LuIn₅Si₆Ir₁₀Pd (#8)
functional: ML-DFT-r2SCAN
compression modulus: 181 GPa

Al₅TiZr₉Si₈Ge (#123)
functional: ML-DFT-r2SCAN
compression modulus: 130 GPa

TiSrBaF₆ (#41)
functional: ML-r2SCAN+U
compression modulus: 61 GPa

SnMn₄Sr₂₇O₃₂ (#65)
functional: ML-r2SCAN+U
compression modulus: 93 GPa

Ni₁₄Mn₂As₃ (#139)
functional: ML-DFT-r2SCAN
compression modulus: 183 GPa

Li3AlO3 (R3)
functional: ML-DFT-r2SCAN
compression modulus: 94 GPa

Bi₂Ni₄ZrPb₂Sb₂ (#2)
functional: ML-DFT-r2SCAN
compression modulus: 76 GPa

FeLa₃Sr (#221)
functional: ML-DFT-r2SCAN
compression modulus: 28 GPa

NaSc3SiS7 (P63)
functional: ML-DFT-r2SCAN
compression modulus: 62 GPa

CrNa₂CsO₄ (#121)
functional: ML-r2SCAN+U
compression modulus: 45 GPa

ordered Cs₀.₅Rb₀.₅BaFe₃O₆ (#5)
functional: ML-r2SCAN+U
compression modulus: 60 GPa

PtRh₃YLa₃ (#191)
functional: ML-DFT-r2SCAN
compression modulus: 85 GPa